Machine-learning estimates, not calculations

4H-SiC, Bi substituting for C immediately neighbouring substitutional In on the Si site by ML-predicted HSE06 -> binding energy associated with Bi_C(+2) + In_Si(0) → Bi_C–In_Si(+2) 0.95 eV